According to ML-r²SCAN, NbGa4Ag7Au4 (Pnma) has a shear modulus G of 27.2 GPa. At the ML-r²SCAN level, HoCo7Si10Ni2 (P-3m1) shows a bulk elastic modulus of 195 GPa. According to ML-r2SCAN with HSE06 band edges, Sr vacancy in Sr3CaSi2 (Ibam) (in the growth that favours it most) (remark: further charges may be stable) has a ΔH_f (E_F = E_VBM + E_g/2) of 1.89 eV. According to ML-r²SCAN, aluminum arsenide (001) contacted by YSn3 has an interfacial energy of 0.12 J m⁻².